Estimated by a model fitted to DFT

formula & symmetry & system & theory & migration barrier [eV] \\
\hline
hexagonal La$_2$O$_3$ & P$\bar{3}$m1 & Ta interstitial migration, singly positive & ML-hybrid DFT (HSE06) & 1.63 \\
4H-SiC & P6$_3$mc & $\mathrm{V_{C}}$-mediated $\mathrm{Fe_{C}}$ diffusion, doubly positive & ML-predicted hybrid DFT (HSE06) & 5.64 \\
ZnTe & - & vanadium interstitial migration, singly positive & surrogate DFT (r2SCAN) & 0.9 \\
β-Ga$_2$O$_3$ & C2/m & He interstitial migration, net charge 0 & ML-hybrid DFT (HSE06) & 0.54 \\
Si & - & Ti interstitial migration, doubly positive & ML-predicted DFT (r2SCAN) & 1.58 \\
bixbyite Sc$_2$O$_3$ & Ia$\bar{3}$ & As interstitial migration, singly positive & estimated hybrid DFT (HSE06) & 1.21 \\
GaN & - & Cl interstitial migration, triply positive & surrogate DFT (r2SCAN) & 1.54 \\
YF3 & Pnma & As migration by the interstitial mechanism, orthorhombic, charge +5 & ML-estimated DFT (r2SCAN) & 2.33 \\